Machine-learning estimates for materials that may not exist (not first-principles results).

sodium magnesium fluoride (001) (Pnma) deposited on magnesium metavanadate (001) (C2/m) was studied in ML-r²SCAN+rVV10 with HSE06 band edges, where its valence band offset (NaMgF3 relative to MgV2O6) equals -2.62 eV.
Within ML-r²SCAN+rVV10 with HSE06 band edges, InGaSb2(100) (P-4m2) [zincblende (110)] deposited on silicon carbide (111)B (F-43m) is found to have a valence band offset (InGaSb2 relative to SiC) of 1.43 eV.
Within ML-r²SCAN+rVV10 with HSE06 band edges, Fm-3m CaF2(110) on Pca21 ZrO2(210) is found to have a valence band offset (CaF2 relative to ZrO2) of -2.67 eV.
sodium chloride (100) (Fm-3m) deposited on magnesium silicide (110) (Fm-3m) was studied in ML-r²SCAN+rVV10 with HSE06 band edges, where its valence band offset (NaCl relative to Mg2Si) equals -5.11 eV.
Within ML-r²SCAN+rVV10 with HSE06 band edges, beryllium oxide (10-10) (P6_3mc) deposited on potassium chloride (100) (Fm-3m) is found to have a valence band offset (BeO relative to KCl) of -0.21 eV.
Within ML-r²SCAN+rVV10 with HSE06 band edges, bismuth oxybromide (001) (P4/nmm) deposited on barium iodide (001) (Pnma) is found to have a valence band offset (BiOBr relative to BaI2) of -2.06 eV.
Na2HgO2(110) (I4/mmm) deposited on titanium dioxide (110) (P4_2/mnm) was studied in ML-r²SCAN+rVV10 with HSE06 band edges, where its valence band offset (Na2HgO2 relative to TiO2) equals 0.52 eV.
Within ML-r²SCAN+rVV10 with HSE06 band edges, P21/c Sr2B2O5(001) on I4/mmm Ba4Sb2O(001) is found to have a valence band offset (Sr2B2O5 relative to Ba4Sb2O) of -3.98 eV.